## Ni(111) on TiSi2(111) (C54 structure)
ML-r2SCAN+rVV10 results
remark: this method failed a lab check
W_sep: 3.9 J m⁻²

## Rh(001) on Al-ended LiAlO2(101) (γ-LiAlO2 structure)
ML-r2SCAN+rVV10 results
remark: this method failed a lab check
W_sep: 1.8 J m⁻²

## La (111) in contact with Sr-terminated SrHfO3 (010) (orthorhombic perovskite type)
ML-r2SCAN+rVV10 results
remark: this method failed a lab check
W_sep: 1.2 J m⁻²

## Ce (111) in contact with Ti-terminated Ti2AlN (0001) (211 MAX type)
ML-r2SCAN+rVV10 results
remark: this method failed a lab check
W_sep: 3.3 J m⁻²

## Pb (001) in contact with Ta-terminated TaN (0001) (ε-TaN structure)
ML-r2SCAN+rVV10 results
remark: this method failed a lab check
W_sep: 3.0 J m⁻²

## Cr (110) in contact with SiC (10−10) (4H structure)
ML-r2SCAN+rVV10 results
remark: this method failed a lab check
W_sep: 3.8 J m⁻²

## Ir (111) in contact with Nb-terminated Nb2AlC (0001) (211 MAX type)
ML-r2SCAN+rVV10 results
remark: this method failed a lab check
W_sep: 6.3 J m⁻²

## Mg(0001) on CaO(001) (rock salt structure)
ML-r2SCAN+rVV10 results
remark: this method failed a lab check
W_sep: 0.5 J m⁻²

## Os(0001) on BaF2(111) (fluorite structure)
ML-r2SCAN+rVV10 results
remark: this method failed a lab check
W_sep: 0.6 J m⁻²

## Ti (0001) in contact with Al-terminated V2AlC (0001) (211 MAX type)
ML-r2SCAN+rVV10 results
remark: this method failed a lab check
W_sep: 4.1 J m⁻²

## NiAl(110) on ZnAl2O4(001) (spinel structure)
ML-r2SCAN+rVV10 results
remark: this method failed a lab check
W_sep: 0.9 J m⁻²

## Cd (0001) in contact with VSi2 (11−21) (C40 type)
ML-r2SCAN+rVV10 results
remark: this method failed a lab check
W_sep: 1.4 J m⁻²

## Os (0001) in contact with WO3 (−101) (monoclinic tungsten trioxide type)
ML-r2SCAN+rVV10 results
remark: this method failed a lab check
W_sep: 0.8 J m⁻²

## Pt (001) in contact with WO3 (010) (monoclinic tungsten trioxide type)
ML-r2SCAN+rVV10 results
remark: this method failed a lab check
W_sep: 0.6 J m⁻²

## Sb (0001) in contact with LaScO3 (001) (orthorhombic perovskite type)
ML-r2SCAN+rVV10 results
remark: this method failed a lab check
W_sep: 0.4 J m⁻²

## Pt (111) in contact with TaN (110) (rock salt structure)
ML-r2SCAN+rVV10 results
remark: this method failed a lab check
W_sep: 4.8 J m⁻²

## Li (110) in contact with VN (001) (rock salt type)
ML-r2SCAN+rVV10 results
remark: this method failed a lab check
W_sep: 1.7 J m⁻²

## Al (111) in contact with Pt2Si (101) (ThH2 type)
ML-r2SCAN+rVV10 results
remark: this method failed a lab check
W_sep: 2.7 J m⁻²

## CuPd (110) in contact with TiO2-terminated BaTiO3 (001) (cubic perovskite type)
ML-r2SCAN+rVV10 results
remark: this method failed a lab check
W_sep: 1.5 J m⁻²

## Cu(001) on Al-ended Ta2AlC(0001) (211 MAX structure)
ML-r2SCAN+rVV10 results
remark: this method failed a lab check
W_sep: 3.7 J m⁻²

## Ta (110) in contact with B-terminated MgB2 (0001) (aluminium diboride type)
ML-r2SCAN+rVV10 results
remark: this method failed a lab check
W_sep: 6.5 J m⁻²

## Zr (0001) in contact with Ni2Si (210) (Co2Si type)
ML-r2SCAN+rVV10 results
remark: this method failed a lab check
W_sep: 4.2 J m⁻²

## Ca(111) on BaF2(110) (fluorite structure)
ML-r2SCAN+rVV10 results
remark: this method failed a lab check
W_sep: 0.6 J m⁻²

## Rh (001) in contact with Al-terminated Ti3AlC2 (0001) (312 MAX type)
ML-r2SCAN+rVV10 results
remark: this method failed a lab check
W_sep: 5.3 J m⁻²